Approximate values from a learned model for materials that may not exist (not calculations):

[ML-DFT (r2SCAN)] MgV2O4 (space group Cm), (021) slab: ionization potential (IP) = 3.54 eV
[ML-r2SCAN and r2SCAN+rVV10] germanium selenide (GeSe) (space group Pnma): static k value = 19.0